Neural-network predictions for materials that may not exist:

We ran ML-HSE06 with spin–orbit coupling on an Al0.75Ga0.25P/In0.875Al0.125As heterostructure grown on GaAs(001) (remark: this method failed a lab check) and found that its conduction band offset ΔE_c (positive if lower in the first layer) is -0.26 eV.

We ran ML-HSE06 with spin–orbit coupling on an In0.125Al0.875N/In0.0625Al0.25Ga0.6875N heterostructure grown on GaN(10−10) (remark: this method failed a lab check) and found that its conduction band offset ΔE_c (positive if lower in the first layer) is -0.44 eV.

We ran ML-HSE06 with spin–orbit coupling on an InAs0.375P0.625/In0.25Al0.75As heterostructure grown on GaSb(001) (remark: this method failed a lab check) and found that its conduction band offset ΔE_c (positive if lower in the first layer) is 0.64 eV.

We ran ML-HSE06 with spin–orbit coupling on an Al0.8125Ga0.1875P0.75Sb0.25/In0.375Ga0.625P heterostructure grown on GaAs(110) (remark: this method failed a lab check) and found that its conduction band offset ΔE_c (positive if lower in the first layer) is 0.19 eV.

When a Ge/In0.25Al0.75As0.25Sb0.75 heterostructure grown on InP(001) is calculated with ML-HSE06 with spin–orbit coupling (remark: this method failed a lab check), the conduction band offset ΔE_c (positive if lower in the first layer) is 0.64 eV.

We ran ML-HSE06 with spin–orbit coupling on an Al0.5625Ga0.4375As/In0.1875Al0.0625Ga0.75As0.8125P0.1875 heterostructure grown on GaAs(001) (remark: this method failed a lab check) and found that its conduction band offset ΔE_c (positive if lower in the first layer) is -0.36 eV.

When an AlSb/GaAs0.25Sb0.75 heterostructure grown on GaSb(110) is calculated with ML-HSE06 with spin–orbit coupling (remark: this method failed a lab check), the conduction band offset ΔE_c (positive if lower in the first layer) is -0.80 eV.

We ran ML-HSE06 with spin–orbit coupling on an In0.625Ga0.375As0.875Sb0.125/In0.3125Ga0.6875As0.6875P0.3125 heterostructure grown on GaP(001) (remark: this method failed a lab check) and found that its conduction band offset ΔE_c (positive if lower in the first layer) is 0.47 eV.

We ran ML-HSE06 with spin–orbit coupling on an In0.0625Al0.9375As0.3125P0.6875/GaP heterostructure grown on GaAs(001) (remark: this method failed a lab check) and found that its conduction band offset ΔE_c (positive if lower in the first layer) is 0.16 eV.

We ran ML-HSE06 with spin–orbit coupling on In0.8125Ga0.1875As0.9375Sb0.0625/AlAs0.5Sb0.5 on GaSb(001) (remark: this method failed a lab check) and found that its conduction band offset ΔE_c (positive if lower in the first layer) is 1.06 eV.

When In0.125Al0.875N/Al0.625Ga0.375N on GaN(0001) is calculated with ML-HSE06 with spin–orbit coupling (remark: this method failed a lab check), the conduction band offset ΔE_c (positive if lower in the first layer) is 0.11 eV.

When In0.625Al0.0625Ga0.3125As/Hg0.25Mg0.75S0.3125Se0.6875 on InAs(001) is calculated with ML-HSE06 with spin–orbit coupling (remark: this method failed a lab check), the conduction band offset ΔE_c (positive if lower in the first layer) is 0.57 eV.

We ran ML-HSE06 with spin–orbit coupling on an Al0.8125Ga0.1875As/GaAs heterostructure grown on GaP0.5625Sb0.4375(110) (remark: this method failed a lab check) and found that its conduction band offset ΔE_c (positive if lower in the first layer) is -0.45 eV.

We ran ML-HSE06 with spin–orbit coupling on Al0.25Ga0.75As0.375P0.625/AlP0.9375Sb0.0625 on AlP(001) (remark: this method failed a lab check) and found that its conduction band offset ΔE_c (positive if lower in the first layer) is -0.50 eV.

We ran ML-HSE06 with spin–orbit coupling on an InAs/In0.4375Al0.5625As0.5625Sb0.4375 heterostructure grown on GaSb(001) (remark: this method failed a lab check) and found that its conduction band offset ΔE_c (positive if lower in the first layer) is 0.91 eV.

When an Al0.4375Ga0.5625As0.4375Sb0.5625/GaAs0.0625Sb0.9375 heterostructure grown on InP(001) is calculated with ML-HSE06 with spin–orbit coupling (remark: this method failed a lab check), the conduction band offset ΔE_c (positive if lower in the first layer) is -0.08 eV.

We ran ML-HSE06 with spin–orbit coupling on Hg0.375Mg0.625Se/In0.6875Al0.3125As on In0.625Al0.375P(001) (remark: this method failed a lab check) and found that its conduction band offset ΔE_c (positive if lower in the first layer) is 0.27 eV.

We ran ML-HSE06 with spin–orbit coupling on a CdS0.25Te0.75/CdTe heterostructure grown on Hg0.625Zn0.375Te(001) (remark: this method failed a lab check) and found that its conduction band offset ΔE_c (positive if lower in the first layer) is 0.29 eV.

When an In0.375Ga0.625As0.125P0.875/Hg0.5Zn0.5S heterostructure grown on GaAs(001) is calculated with ML-HSE06 with spin–orbit coupling (remark: this method failed a lab check), the conduction band offset ΔE_c (positive if lower in the first layer) is -0.87 eV.

When an InP/In0.4375Al0.5625P0.625Sb0.375 heterostructure grown on In0.75Al0.25P(001) is calculated with ML-HSE06 with spin–orbit coupling (remark: this method failed a lab check), the conduction band offset ΔE_c (positive if lower in the first layer) is 0.51 eV.

When a Si/Zn0.875Cd0.125S0.3125Se0.6875 heterostructure grown on CdSe(001) is calculated with ML-HSE06 with spin–orbit coupling (remark: this method failed a lab check), the conduction band offset ΔE_c (positive if lower in the first layer) is 0.57 eV.

When an Al0.125Ga0.875Sb/In0.1875Ga0.8125Sb heterostructure grown on InP(110) is calculated with ML-HSE06 with spin–orbit coupling (remark: this method failed a lab check), the conduction band offset ΔE_c (positive if lower in the first layer) is -0.14 eV.

We ran ML-HSE06 with spin–orbit coupling on AlAs0.9375Sb0.0625/Al0.375Ga0.625As on InP(110) (remark: this method failed a lab check) and found that its conduction band offset ΔE_c (positive if lower in the first layer) is -0.36 eV.

We ran ML-HSE06 with spin–orbit coupling on an Al0.125Ga0.875As/Ge heterostructure grown on Si0.875Ge0.125(110) (remark: this method failed a lab check) and found that its conduction band offset ΔE_c (positive if lower in the first layer) is -0.18 eV.

When an AlAs0.875P0.125/Si0.875Sn0.125 heterostructure grown on Ge(001) is calculated with ML-HSE06 with spin–orbit coupling (remark: this method failed a lab check), the conduction band offset ΔE_c (positive if lower in the first layer) is -0.31 eV.

When In0.1875Ga0.8125P/In0.0625Al0.9375As on GaAs(001) is calculated with ML-HSE06 with spin–orbit coupling (remark: this method failed a lab check), the conduction band offset ΔE_c (positive if lower in the first layer) is -0.06 eV.

We ran ML-HSE06 with spin–orbit coupling on a GaAs0.8125P0.1875/AlAs0.375P0.625 heterostructure grown on Ge(001) (remark: this method failed a lab check) and found that its conduction band offset ΔE_c (positive if lower in the first layer) is -0.31 eV.

When GaAs/InAs0.1875P0.8125 on GaAs(001) is calculated with ML-HSE06 with spin–orbit coupling (remark: this method failed a lab check), the conduction band offset ΔE_c (positive if lower in the first layer) is -0.22 eV.

We ran ML-HSE06 with spin–orbit coupling on In0.25Al0.625Ga0.125As0.625P0.375/Al0.3125Ga0.6875As0.9375P0.0625 on GaAs(001) (remark: this method failed a lab check) and found that its conduction band offset ΔE_c (positive if lower in the first layer) is 0.09 eV.

We ran ML-HSE06 with spin–orbit coupling on an In0.125Ga0.875As/Al0.3125Ga0.6875As heterostructure grown on GaAs(110) (remark: this method failed a lab check) and found that its conduction band offset ΔE_c (positive if lower in the first layer) is 0.35 eV.

When a Zn0.4375Mg0.5625Se/In0.5Al0.5As0.5625P0.4375 heterostructure grown on InP(001) is calculated with ML-HSE06 with spin–orbit coupling (remark: this method failed a lab check), the conduction band offset ΔE_c (positive if lower in the first layer) is -0.07 eV.

We ran ML-HSE06 with spin–orbit coupling on an In0.375Ga0.625As/GaAs0.8125P0.1875 heterostructure grown on GaP0.875Sb0.125(110) (remark: this method failed a lab check) and found that its conduction band offset ΔE_c (positive if lower in the first layer) is 0.50 eV.